Estimated by a model fitted to DFT

| formula | system | method | Eb ((O(Hf)–Re(Hf))^{+2} from O(Hf)^{0} + Re(Hf)^{+2}, positive if bound) [eV] |
|---|---|---|---|
| baddeleyite-type HfO2 | Re–O defect pair (Re(Hf)–O(Hf)) | surrogate HSE | 0.62 |